Surrogate-model predictions

fcc Pt (110)/hexagonal Mg (0001) was studied in surrogate r2SCAN+rVV10, where its work of separation equals 4.3 J/m². Within surrogate r2SCAN+rVV10, β-Mo2N (100)/trigonal Ta2C (01-11) is found to have a work of separation of 4.32 J/m². Within surrogate r2SCAN+rVV10, rhombohedral RbTmO2 (10-14)/orthorhombic Y3TaO7 (100) is found to have a work of separation of 1.42 J/m². P63/mmc C(0001) on P63/mmc TiSe(10-10) was studied in surrogate r2SCAN+rVV10, where its work of separation equals 0.32 J/m². tetragonal TiAlN2 (001) [rock salt (100)]/pyrite-type PdAs2 (110) was studied in surrogate r2SCAN+rVV10, where its work of separation equals 1.77 J/m². Within surrogate r2SCAN+rVV10, fcc Cu (110)/fcc Au (111) is found to have a work of separation of 2.96 J/m². Pnma TiSi(001) on P-3m1 CaMg2Bi2(0001) was studied in surrogate r2SCAN+rVV10 (remark: this method failed a lab check: work of separation), where its work of separation equals 1.25 J/m². Within surrogate r2SCAN+rVV10, tetragonal Hf3Si2 (100)/orthorhombic K2PtS2 (011) (remark: this method failed a lab check: work of separation) is found to have a work of separation of 1.11 J/m². a film of Y (0001) on tetragonal zirconia-type ZrO2 (101) was studied in surrogate r2SCAN+rVV10 (remark: this method failed a lab check: a work of adhesion's change between two substrates), where its work of separation equals 2.07 J/m². R-3c LaCuO3(11-20) on Fd-3m LiZn(110) was studied in surrogate r2SCAN+rVV10, where its work of separation equals 3.61 J/m². Within surrogate r2SCAN+rVV10, Pm-3m BaMoO3(111) on Fm-3m Au(111) is found to have a work of separation of 2.49 J/m². cubic CoSi (100)/β-Mn-type Mo3Al2C (100) was studied in surrogate r2SCAN+rVV10, where its work of separation equals 3.72 J/m². Within surrogate r2SCAN+rVV10, hexagonal Pr (0001)/cubic LaSb (100) is found to have a work of separation of 1.51 J/m². Within surrogate r2SCAN+rVV10, β-Ta2N (0001)/cubic HfO2 (111) (remark: this method failed a lab check: work of separation) is found to have a work of separation of 2.32 J/m². Within surrogate r2SCAN+rVV10, Pnma GeSe(001) on F-43m ZnS(110) is found to have a work of separation of 0.42 J/m². Within surrogate r2SCAN+rVV10, tetragonal NbAs (103)/tetragonal Hf2Si (101) is found to have a work of separation of 2.59 J/m². Zn(0001) on MoSi2(101) (molybdenum disilicide structure) was studied in surrogate r2SCAN+rVV10 (remark: this method has passed no lab check, and failed one on pairs that react), where its work of separation equals 1.91 J/m². monoclinic ZrO2 (11-1)/rock-salt CdO (100) was studied in surrogate r2SCAN+rVV10, where its work of separation equals 1.13 J/m². MAX-phase Ti2AlN (0001)/cubic ThN (111) was studied in surrogate r2SCAN+rVV10, where its work of separation equals 3.85 J/m². tetragonal Ta2Si (112)/tetragonal TaO2 (100) was studied in surrogate r2SCAN+rVV10, where its work of separation equals 3.07 J/m². Within surrogate r2SCAN+rVV10, fcc Cu (111)/orthorhombic AuSn4 (001) is found to have a work of separation of 1.95 J/m². Within surrogate r2SCAN+rVV10, Pmmn Ag3Sn(100) on Pm-3m ZrRh3(100) is found to have a work of separation of 3.25 J/m². Within surrogate r2SCAN+rVV10, B2 PrMg (110)/tetragonal NbPd3 (112) is found to have a work of separation of 2.97 J/m². cubic ScB12 (111)/tetragonal CoPt (001) was studied in surrogate r2SCAN+rVV10, where its work of separation equals 6.01 J/m². Within surrogate r2SCAN+rVV10, hexagonal LaCu2 (10-10)/wurtz-stannite Cu2HgSiS4 (010) (remark: this method failed a lab check: work of separation) is found to have a work of separation of 1.97 J/m². Within surrogate r2SCAN+rVV10, a film of Zr (0001) on ZrN (110) (remark: this method has passed no lab check, and failed one on pairs that react) is found to have a work of separation of 3.93 J/m². Within surrogate r2SCAN+rVV10, cubic ZrC (100)/orthorhombic GeAsSe (001) (remark: this method failed a lab check: work of separation) is found to have a work of separation of 0.5 J/m². hexagonal HfB2 (0001)/hexagonal Nb2GaC (0001) was studied in surrogate r2SCAN+rVV10, where its work of separation equals 7.83 J/m². cubic HfO2 (111)/hexagonal AlN (0001)A was studied in surrogate r2SCAN+rVV10, where its work of separation equals 2.99 J/m². Within surrogate r2SCAN+rVV10, orthorhombic CrSBr (001)/trirutile MgSb2O6 (101) is found to have a work of separation of 0.28 J/m². P63/mmc AlTi4N3(0001) on P42/nmc ZrO2(001) was studied in surrogate r2SCAN+rVV10 (remark: this method failed a lab check: work of separation), where its work of separation equals 3.02 J/m². Within surrogate r2SCAN+rVV10, Pm-3m TiRu(110) on Fd-3m Bi2Sn2O7(110) (remark: this method failed a lab check: work of separation) is found to have a work of separation of 2.52 J/m².